1. Ga₂(Se₂O₄)(HAsO₃)₂·4H₂O (space group P1̄): ML-DFT (r2SCAN) mh* 7.9 m_0
2. Ba2PbSb2O8 (space group R-3m): ML-r2SCAN+rVV10 formation energy from the elements -2.10 eV per atom
3. Y(HTeO₃)(TeO₃) (space group Cc), Zr incorporated on the Y sublattice: ML-DD-RSH-CAM (remark: further charges may be stable) donor level (+/0) above Ev 4.27 eV
4. C2/m CuAl(10-1) on Fm-3m Cs2PtCl6(110), fit 2: ML-r2SCAN+rVV10 (remark: this method failed a lab check) work of interfacial separation 0.89 J m-2